Estimates from a network trained on simulations for real and hypothetical materials (not first-principles results).

[ML-r2SCAN with hybrid band edges] amorphous Al0.7Zr0.3O1.65 on a Si substrate (remark: a learned potential made the glass; this method failed a lab check): electron barrier from Si into Al0.7Zr0.3O1.65 = 1.51 eV